formula; space group; method; static permittivity
Ca4GaSnP5; #11; ML-r2SCAN; 19